Estimates, from a fitted model

Columns: ML-estimated formation enthalpy [eV per atom]; ML-estimated total thermal conductivity [W m⁻¹ K⁻¹]; ML-estimated atomic volume Ω [Å^3]; ML-estimated melting point [K]
Sr₇Ge₆ is -0.64 2.68 29.5 1440
Mg₅Pb₃ is -0.14 4.91 26.5 780
PdTeAl is -0.58 15.6 21.6 1156
Rb₃H₂Br₃O₁₀ is -0.74 0.82 17.21 565
CsIF₂ is -2.0 0.69 26.2 574
Zr₂BiH₄ is -0.51 10.4 12.12 1314
Na₀.₄Ag₁.₆S is -0.38 0.378 20.2 1027
AlRu₇ is -0.11 39.9 13.68 2142
MgAl₂Ag is -0.11 78 17.90 874
TiIn₀.₉₉Zn₂.₀₁ is -0.23 43.9 16.82 1289
Ba₃MoO₆ is -2.8 1.27 16.78 1904
Si₀.₉₃Ge₀.₀₇ is -0.05 40.4 20.3 1522
Rb2NaLuH2Cl8 is -2.0 0.61 25.9 654
CaTeSe3O9 is -1.4 1.07 15.13 853
Tl6Sb4S9 is -0.35 0.76 27.0 743
KMo₆Se₇ is -0.67 1.53 22.4 1360
Ag₃TaF₈ is -2.3 0.59 14.21 762
P21/c K3BH6 is -0.36 1.78 15.78 745
ZrSe₀.₈₁S₀.₀₉ (P-6m2, no. 187) is -1.5 2.95 20.1 2178
Pt₅C₃ is 0.24 26.5 12.78 1442
Te₁₇S₄₇ is 0.00 1.58 26.1 529
Al₅AgS₈ is -1.2 2.33 20.7 1459
B₇Ni₃ (P6₃mc, no. 186) is -0.18 46.6 7.70 1650
H2SO3 is -1.0 2.04 11.19 295